Output of a DFT surrogate for known or invented materials:

ML-r²SCANh predicts that BeAg2GeTe4 (I-4, No. 82) has a static dielectric constant ε0 of 11.7.
ML-r²SCAN+rVV10 predicts that a trigonal GST(0001)/tetragonal molybdenum dioxide (101) junction (remark: this method failed a lab check) has a work of separation of 0.72 J/m2.
ML-r²SCAN predicts that Pd2PrSi (Pnma, No. 62) has a plasma frequency of 2.32 eV.
ML-r²SCAN gives Ir5CoFe4 (Pmmm, No. 47) an intrinsic resistivity at 300 K of 23.1 μΩ cm.
ML-r²SCAN+rVV10 predicts that TlRb3O2 (Pmmn, No. 59) has a hole mass of 3.04 mₑ.
an ML model of a dielectric-dependent hybrid + spin-orbit coupling gives β-Al0.75Ga1.25O3/β-Al1.25Ga0.75O3 on β-Al1.5In0.5O3(001) (remark: this method failed a lab check) a valence-band edge of β-Al0.75Ga1.25O3 above that of β-Al1.25Ga0.75O3 of 0.15 eV.
ML-r²SCAN gives Ru3Pb on amorphous ZrO2 (remark: a learned potential made the glass) a work of separation with slabs frozen at the interface geometry of 0.36 J/m2.
ML-HSE06 gives Np2YO6 (P-3m1, No. 164) a predicted VBM–CBM gap of 0.36 eV.
ML-r²SCAN+rVV10 gives the (101) surface of CoSn3Sb3 (P1) a surface formation energy of 0.72 J/m2.
ML-r²SCAN with HSE06's shift gives amorphous Al81Y12Ti7 oxide (remark: a learned potential made the glass; this method failed a lab check) a predicted optical band gap Eg from the Tauc plot of 4.45 eV.
ML-r²SCAN+rVV10 gives glassy Si-Ca-B-Y-O-N (cation ratio Si:Ca:B:Y = 61:17:16:6, N/(N+O) = 0.3) (remark: a learned potential made the glass) an E of 93 GPa.
ML-r²SCAN+rVV10 predicts that P63/mmc Er(0001) on Cmc21 Ag2GeS3(100) (remark: this method failed a lab check) has a work of separation of 3.37 J/m2.
ML-r²SCAN predicts that InPt in contact with alumina, interfacial oxygen 4.5 nm⁻² (remark: a learned potential made the glass) has a work of separation with slabs frozen at the interface geometry of 2.50 J/m2.
ML-r²SCAN+rVV10 with HSE06 band edges predicts that Cm ScAl3N4(010) [wurtzite (11-20)] on P42/mnm GeO2(110) has a valence-band edge of ScAl3N4 above that of GeO2 of 1.44 eV.
ML-r²SCAN predicts that SrLa4Si2 (Pca21) has a plasma frequency of 1.24 eV.
ML-r²SCAN with HSE06 band edges predicts that YIr on 3C-SiC(001) (remark: this method failed a lab check) has an electron barrier height of 0.48 eV.
ML-r²SCAN+rVV10 predicts that the niobium nitride (100)–gallium telluride monolayer interface has an unrelaxed interfacial cleavage energy of 0.86 J/m2.
ML-r²SCAN+rVV10 with HSE06 band edges gives the orthorhombic hafnium disilicide (010)/rhombohedral MgB9N(0001) interface (remark: this method failed a lab check) an electron barrier height of 0.88 eV.
ML-r²SCAN predicts that Y3Sc6Ge6Rh2 (F-43m, No. 216) has an intrinsic resistivity at 300 K of 159 μΩ cm.
ML-r²SCAN gives an AlRbAs2Se5(010) slab (P1, No. 1) a surface formation energy of 0.18 J/m2.
ML-r²SCAN predicts that WRu3 (Pm-3m) has an intrinsic resistivity at 300 K of 13.7 μΩ cm.
ML-r²SCAN+rVV10 with HSE06 band edges predicts that the cubic iridium(110)/hexagonal BaAgP(10-10) interface (remark: this method failed a lab check) has an electron barrier height of 0.70 eV.
ML-r²SCAN with hybrid band edges gives gallium nitride with a praseodymium(III) oxide overlayer (remark: a learned potential made the glass; this method failed a lab check; 4f levels left out) a conduction-band edge of Pr2O3 above that of GaN of 1.36 eV.
ML-HSE06 gives a Cl(O) center in Ba2OTe (P4/nmm, No. 129) (remark: further charges may be stable) a (+1/0) charge transition level above the VBM of 2.64 eV.
ML-r²SCAN predicts that an Ir17CoLa27(001) slab (P1, No. 1) has a surface formation energy of 0.76 J/m2.
ML-r²SCAN gives glassy Ga-Y-Sc-O-N (cation ratio Ga:Y:Sc = 60:35:5, N/(N+O) = 0.09) (remark: a learned potential made the glass) a predicted E_gap (incl. tail states) of 3.18 eV.
ML-r²SCAN+rVV10 predicts that glassy Hf-La-O-N (cation ratio Hf:La = 67:33, N/(N+O) = 0.22) (remark: a learned potential made the glass) has an E of 119 GPa.
ML-r²SCAN predicts that TiCrGeMg (P-3m1) has an enthalpy of formation of -0.22 eV per atom.
ML-r²SCAN+rVV10 predicts that TlRb2I5 (I4mm, No. 107) has a hole mass of 0.92 mₑ.
ML-r²SCAN with HSE06 band edges gives aluminum nitride (000-1) covered by trimolybdenum silicide (remark: this method failed a lab check) an electron barrier height of 2.36 eV.
ML-r²SCAN predicts that a Sn2Al3W15(10-1) slab (Pm, No. 6) has a surface formation energy of 2.52 J/m2.
ML-r²SCAN+rVV10 gives inverse perovskite Sr3GeO (Pnma, No. 62) (at 300 K) a lattice contribution to thermal conductivity in the isotopically pure limit of 2.07 W/m·K.